These calculated values have been blurred a little, so none is exact.

Approximate r2SCAN+rVV10 with HSE06 band edges predicts the valence band offset of the bottom layer with respect to the top layer for a vertical Cu2WS4/MoSi2N4 heterostructure of monolayers (remark: this method failed a lab check: barrier for holes) to be 0.52 eV.
As for a vertical InOBr/PtO2 heterostructure of monolayers (remark: this method failed a lab check: barrier for holes), the valence band offset of the bottom layer with respect to the top layer with approximate r2SCAN+rVV10 with HSE06 band edges comes out at 0.1 eV.
For reference, the approximate r2SCAN+rVV10 with HSE06 band edges valence band offset of the bottom layer with respect to the top layer for a vertical GaS/SnSb2Te4 heterostructure of monolayers (remark: this method failed a lab check: barrier for holes) is 1.3 eV.
What does approximate r2SCAN+rVV10 with HSE06 band edges give for the valence band offset of the bottom layer with respect to the top layer of GeS on PtSTe (remark: this method failed a lab check: barrier for holes)? about 0.91 eV.
Approximate r2SCAN+rVV10 with HSE06 band edges predicts the valence band offset of the bottom layer with respect to the top layer for a vertical MgI2/MoxW1−xSe2 (x = 0.5) heterostructure of monolayers (remark: this method failed a lab check: barrier for holes) to be 1.51 eV.
Our approximate r2SCAN+rVV10 with HSE06 band edges estimate of the valence band offset of the bottom layer with respect to the top layer for a vertical MoSe2/MoS2 heterostructure of monolayers (remark: this method failed a lab check: barrier for holes) is about -0.5 eV.
What does approximate r2SCAN+rVV10 with HSE06 band edges give for the valence band offset of the bottom layer with respect to the top layer of PtTe2 on HfSe2 (remark: unreliable, as it has next to no gap; this method failed a lab check: barrier for holes)? about -1.3 eV.
The valence band offset of the bottom layer with respect to the top layer that approximate r2SCAN+rVV10 with HSE06 band edges assigns to a vertical WSeTe/SnSe2 heterostructure of monolayers (remark: unreliable, as it has next to no gap; this method failed a lab check: barrier for holes) is about -1.38 eV.
The valence band offset of the bottom layer with respect to the top layer for a vertical WSeS/ZrSeS heterostructure of monolayers (remark: this method failed a lab check: barrier for holes), according to approximate r2SCAN+rVV10 with HSE06 band edges, is -0.16 eV.
The short answer is that the approximate r2SCAN+rVV10 with HSE06 band edges valence band offset of the bottom layer with respect to the top layer for CH on AlOCl (remark: this method failed a lab check: barrier for holes) is about -3.30 eV.
Approximate r2SCAN+rVV10 with HSE06 band edges puts the valence band offset of the bottom layer with respect to the top layer for a vertical PbBi2Te4/Bi2Te2S heterostructure of monolayers (remark: this method failed a lab check: barrier for holes) at about -0.1 eV.
With exchange and correlation described by approximate r2SCAN+rVV10 with HSE06 band edges, the valence band offset of the bottom layer with respect to the top layer for Sb2Te3 on WSSe (remark: this method failed a lab check: barrier for holes) is 0.0 eV.
For a vertical HfS2/GaS heterostructure of monolayers (remark: this method failed a lab check: barrier for holes), the approximate r2SCAN+rVV10 with HSE06 band edges valence band offset of the bottom layer with respect to the top layer is about -0.11 eV.
We consider a vertical GaSe/GeBi2Te4 heterostructure of monolayers (remark: this method failed a lab check: barrier for holes), for which the approximate r2SCAN+rVV10 with HSE06 band edges valence band offset of the bottom layer with respect to the top layer is about 1.0 eV.
With exchange and correlation described by approximate r2SCAN+rVV10 with HSE06 band edges, the valence band offset of the bottom layer with respect to the top layer for a vertical MoTeSe/WSeTe heterostructure of monolayers (remark: this method failed a lab check: barrier for holes) is about 1.33 eV.
Estimated valence band offset of the bottom layer with respect to the top layer for a vertical GeH/SnS heterostructure of monolayers (remark: this method failed a lab check: barrier for holes) (approximate r2SCAN+rVV10 with HSE06 band edges): 0.4 eV.
